| Crystal | Functional | Remark | Φ_Bn [eV] |
|---|---|---|---|
| TaIr on an AlGaAs2(110) substrate | ML-r2SCAN with HSE06 band edges | this method failed a lab check | 0.76 |
| Mo3Si on Ge(001) | ML-r2SCAN with HSE06 band edges | this method failed a lab check | 0.58 |
| MgB2 on an InP(100) substrate | ML-r2SCAN with HSE06 band edges | this method failed a lab check | 0.09 |
| PtTe2 on an AlGaAs2(001) substrate | ML-r2SCAN with HSE06 band edges | this method failed a lab check | 1.10 |
| RhGe on a GaN(0001) substrate | ML-r2SCAN with HSE06 band edges | this method failed a lab check | 1.00 |
| Al on a diamond(111) substrate | ML-r2SCAN with HSE06 band edges | this method failed a lab check | 4.41 |
| WN on a 6H-SiC(000-1) substrate | ML-r2SCAN with HSE06 band edges | this method failed a lab check | 1.10 |
| HfMo2 on InGaP2(001) | ML-r2SCAN with HSE06 band edges | this method failed a lab check | 0.71 |